ScCo3Cu3S7 [Cm] was studied in ML-r²SCAN, where its interband ε2 (3 eV) equals 7.59.
Mn₂MgGe₂ [P6₄22] was studied in ML-GGA-PBEsol, where its density equals 6.45 g/cm³.
KCeFeC₆N₆ [P3̄1c] was studied in ML-r²SCAN, where its strongest infrared line's intensity equals 4441 km/mol.
Within ML-r²SCAN, V₆Th₃₇TmCa [P6/mmm] is found to have a mean interband ε2 from 800 to 2500 nm of 75.1.
Within ML-r²SCAN, RhHg₃Cu₂Ta [P31m] is found to have an absorption of a small sphere in water (700 to 1350 nm) of 4.19 μm²/μm³.
Sr₂CaB₂O₆ [C2/m] was studied in ML-r²SCAN, where its hole Frohlich coupling equals 6.2.
Within ML-r²SCAN, Be₂CaSi₉As₁₀P₄ [C2] (at 300 K) is found to have a tunnelling percent of conductivity of 3.7.
Within ML-r²SCAN, Ag₂Co₆Fe₁₅ZnAl₆Ta [R3̄m] is found to have a universal anisotropy index of 3.1.
Within ML-r²SCAN, GaSc₃S₆ [P1̄] (at 300 K) is found to have a median lifetime (heat carriers) of 12.9 ps.
CoNb₅ [Cmmm] was studied in ML-r²SCAN, where its absorption of a small sphere in water (700 to 1350 nm) equals 3.11 μm²/μm³.
Zr₃P₂Br₁₃N₃ [I4/mmm] was studied in ML-r²SCAN+SOC, where its valence spin splitting coefficient α equals 0.0000 eV Å.
LiIn5S8 [F-43m] was studied in ML-DD-r²SCANH with spin-orbit coupling, where its excess of the least direct gap over the band gap by DD-r2SCANH equals 0.034 eV.
Pu12Hf3MgV6O3 [R3m] was studied in ML-r²SCAN, where its Young's modulus equals 103 GPa.
Within ML-r²SCAN+rVV10, Y₂CaSe₄ [Cmcm] is found to have a Debye temperature of the mean phonon frequency of 264 K.
Within ML-r²SCAN+rVV10, SiOSe [P2₁/c] is found to have a Debye temperature of the mean phonon frequency of 741 K.
Within ML-r²SCAN shifted to the HSE06 gap, AcLi₂KAs₂ [P3̄m1] is found to have a refractive index at 589 nm (along c) of 3.46.
Within ML-r²SCAN, Rh₃Co₃Sr₂ [R3̄m] is found to have a vibrational free energy (200 K) of -1.7 meV/atom.
Within ML-r²SCAN, AgCo₃Dy₄ [I4/mmm] is found to have a resistivity times mean free path along worst axis of 25.1 ×10⁻¹⁶ Ω m².
Within ML-r²SCAN, NbVGaH2Pt5 [Cmmm] is found to have an interband ε2 (1.5 eV) of 30.9.
mullite-type Al₅O₉B was studied in ML-r²SCAN, where its mean phonon frequency equals 539 cm-1.
Within ML-r²SCAN, GdY₃O₇ [Cmcm] is found to have a highest phonon frequency of 695 cm-1.
Within ML-r²SCAN+rVV10, Imm2 Cu2SnTe3(010) on P63/mmc Hf(10-11) is found to have a contact potential of 0.49 eV.
Within ML-r²SCAN, Cu2AlCdS4 [I-42m] is found to have an absorption of a small sphere in water (400 to 700 nm) of 2.22 μm²/μm³.
Sn4BiTe2 [Pbam] was studied in ML-r²SCAN+rVV10, where its reflectance (550 nm) equals 67.5 %.